{"compound": "CuNiCoFeO4 (010)", "space_group": "Pbca, no. 61", "system": "from the bulk band edges", "method": "ML-r2SCAN+U", "valence band maximum below the vacuum level [eV]": 4.9}
{"compound": "Nb2Co2GaSb", "space_group": "I-42d", "system": "(110) surface, from the bulk band edges", "method": "ML-hybrid DFT (HSE06)", "valence band maximum below the vacuum level [eV]": 4.6}
{"compound": "RbSbIF3 (001)", "space_group": "P-1, no. 2", "system": "from the bulk band edges", "method": "ML-hybrid DFT (HSE06)", "valence band maximum below the vacuum level [eV]": 6.5}
{"compound": "Tl3S5 (001)", "space_group": "P-1, no. 2", "system": "from the bulk band edges", "method": "ML-hybrid DFT (HSE06)", "valence band maximum below the vacuum level [eV]": 4.8}
{"compound": "RuNb2O6 (11-21)", "space_group": "P321, no. 150", "system": "from the bulk band edges", "method": "ML-DFT (r2SCAN)", "valence band maximum below the vacuum level [eV]": 5.5}
{"compound": "GaMoO4 (311)", "space_group": "Cmmm, no. 65", "system": "from the bulk band edges", "method": "ML-hybrid DFT (HSE06)", "valence band maximum below the vacuum level [eV]": 7.2}
{"compound": "RaIn4Te2O9 (010)", "space_group": "Pbam, no. 55", "system": "from the bulk band edges", "method": "ML-DFT (r2SCAN)", "valence band maximum below the vacuum level [eV]": 5.2}
{"compound": "Cs3PaS8", "space_group": "I-42m", "system": "(001) surface, from the bulk band edges", "method": "ML-DFT (r2SCAN)", "valence band maximum below the vacuum level [eV]": 4.2}
{"compound": "AgWF7 (010)", "space_group": "Pnma, no. 62", "system": "from the bulk band edges", "method": "ML-DFT (r2SCAN)", "valence band maximum below the vacuum level [eV]": 7.8}
{"compound": "RbNa3SnO4 (101)", "space_group": "I4_1/a, no. 88", "system": "from the bulk band edges", "method": "ML-hybrid DFT (HSE06)", "valence band maximum below the vacuum level [eV]": 5.0}
{"compound": "SrGa4O7", "space_group": "C2/c", "system": "(310) surface, from the bulk band edges", "method": "ML-DFT (r2SCAN)", "valence band maximum below the vacuum level [eV]": 7.1}
{"compound": "calcium thioaluminate (110)", "space_group": "P4_122, no. 91", "system": "from the bulk band edges", "method": "ML-hybrid DFT (HSE06)", "valence band maximum below the vacuum level [eV]": 6.6}
{"compound": "α-Ca3Al2N4 (001)", "system": "from the bulk band edges", "method": "ML-DFT (r2SCAN)", "valence band maximum below the vacuum level [eV]": 3.5}
{"compound": "Ni3Mo2O9", "space_group": "C2/m", "system": "(100) surface, from the bulk band edges", "method": "ML-hybrid DFT (HSE06)", "valence band maximum below the vacuum level [eV]": 8.8}
{"compound": "KNaNdNbO5", "space_group": "P4/nmm", "system": "(113) surface, from the bulk band edges", "method": "ML-DFT (r2SCAN)", "remark": "4f levels left out", "valence band maximum below the vacuum level [eV]": 4.8}
{"compound": "Mg2HfSnN4", "space_group": "P2/m", "system": "(001) surface, from the bulk band edges", "method": "ML-DFT (r2SCAN)", "valence band maximum below the vacuum level [eV]": 4.5}
{"compound": "zirconium pyrovanadate (0001)", "space_group": "R-3, no. 148", "system": "from the bulk band edges", "method": "ML-DFT (r2SCAN)", "valence band maximum below the vacuum level [eV]": 9.1}
{"compound": "LaAlF6 (221)", "space_group": "Fm-3m, no. 225", "system": "from the bulk band edges", "method": "ML-hybrid DFT (HSE06)", "valence band maximum below the vacuum level [eV]": 11.1}
{"compound": "RaH2", "space_group": "Pnma", "system": "(001) surface, from the bulk band edges", "method": "ML-DFT (r2SCAN)", "valence band maximum below the vacuum level [eV]": 4.1}
{"compound": "Rb2(OH)Br", "space_group": "P21/m", "system": "(010) surface, from the bulk band edges", "method": "ML-hybrid DFT (HSE06)", "valence band maximum below the vacuum level [eV]": 5.7}
{"compound": "Ca5PbBr12", "space_group": "C2/m", "system": "(51-2) surface, from the bulk band edges", "method": "ML-hybrid DFT (HSE06)", "valence band maximum below the vacuum level [eV]": 7.4}
{"compound": "KGdTe2 (0001)", "space_group": "R-3m, no. 166", "system": "from the bulk band edges", "method": "ML-r2SCAN+rVV10", "valence band maximum below the vacuum level [eV]": 2.0}
{"compound": "TiMo6S14Cl12 (110)", "space_group": "Ibam, no. 72", "system": "from the bulk band edges", "method": "ML-DFT (r2SCAN)", "valence band maximum below the vacuum level [eV]": 6.3}
{"compound": "Ho3InS6 (110)", "space_group": "Cmc2_1, no. 36", "system": "from the bulk band edges", "method": "ML-DFT (r2SCAN)", "remark": "4f levels left out", "valence band maximum below the vacuum level [eV]": 6.1}
{"compound": "TbSbO4 (11-1)", "space_group": "C2/c, no. 15", "system": "from the bulk band edges", "method": "ML-hybrid DFT (HSE06)", "remark": "4f levels left out", "valence band maximum below the vacuum level [eV]": 7.1}
{"compound": "Sr3AlSb3 (001)", "space_group": "Pnma, no. 62", "system": "from the bulk band edges", "method": "ML-r2SCAN+rVV10", "valence band maximum below the vacuum level [eV]": 2.9}
{"compound": "gallium(III) iodate (0001)", "space_group": "P6_3, no. 173", "system": "from the bulk band edges", "method": "ML-DFT (r2SCAN)", "valence band maximum below the vacuum level [eV]": 7.8}
{"compound": "SrTiGeO5", "space_group": "C2", "system": "(110) surface, from the bulk band edges", "method": "ML-r2SCAN+U", "valence band maximum below the vacuum level [eV]": 7.4}
{"compound": "CsGa3S5 (001)", "space_group": "C2/m, no. 12", "system": "from the bulk band edges", "method": "ML-DFT (r2SCAN)", "valence band maximum below the vacuum level [eV]": 5.0}
{"compound": "RaSi6N8 (112)", "space_group": "Imm2, no. 44", "system": "from the bulk band edges", "method": "ML-DFT (r2SCAN)", "valence band maximum below the vacuum level [eV]": 5.7}
{"compound": "KY2ClS4 (010)", "space_group": "Ama2, no. 40", "system": "from the bulk band edges", "method": "ML-hybrid DFT (HSE06)", "valence band maximum below the vacuum level [eV]": 4.6}
{"compound": "Sr2CaSnSe2S2 (11-1)", "space_group": "Cm, no. 8", "system": "from the bulk band edges", "method": "ML-hybrid DFT (HSE06)", "valence band maximum below the vacuum level [eV]": 4.1}